Estimates for ideal, clean interfaces

crystal, theory, remark, work of interfacial separation [J/m^2]
MoSi2 (110) grown on NbC (100), estimated r2SCAN+rVV10, -, 2.34
ThTe (100) grown on InGaSb2 (001) [zincblende (100)], estimated r2SCAN+rVV10, this method failed a lab check: work of separation, 2.51
Fm-3m Co(111) on Cmcm CrB(111), estimated r2SCAN+rVV10, -, 4.47
cubic ZnS (110) grown on CaNb2O6 (010), estimated r2SCAN+rVV10, -, 0.71
Pb (100) grown on K2Se3 (010), estimated r2SCAN+rVV10, this method failed a lab check: work of separation, 0.47
Ag3Sn (001) grown on Os (10-11), estimated r2SCAN+rVV10, -, 3.52
YCu5 (10-10) grown on Co2FeAl (111), estimated r2SCAN+rVV10, -, 3.49
Cu (110) grown on SiS2 (100), estimated r2SCAN+rVV10, this method failed a lab check: work of separation, 0.46